| Formula | Symmetry | Case | Functional | Workfunction [eV] |
|---|---|---|---|---|
| La3Ti15Mn2As8 | P4/mmm | (110) surface | ML-r²SCAN | 3.38 |
| PtTi<sub>3</sub>C<sub>2</sub> | P6<sub>3</sub>/mmc | (10-12)-oriented surface | ML-r²SCAN | 3.59 |
| Ni5AlGe | P4/mmm | (201) surface | ML-r²SCAN | 4.71 |
| RuV<sub>2</sub>Cu | P4/nmm | (110)-oriented surface | ML-r²SCAN | 4.70 |
| PtRhO4 | Cmmm | (221) surface | ML-r²SCAN | 6.34 |
| Ta<sub>7</sub>Ti<sub>2</sub>Mn<sub>8</sub>Co<sub>7</sub>Ir<sub>7</sub>Rh<sub>3</sub> | P-1 | (120)-oriented surface | ML-r²SCAN | 4.41 |
| Sc<sub>2</sub>Rh<sub>5</sub>AlB<sub>2</sub> | P4/mmm | (001)-oriented surface | ML-r²SCAN | 3.64 |
| TlRh<sub>2</sub>O<sub>4</sub> | P2/m | (111)-oriented surface | ML-r²SCAN | 4.83 |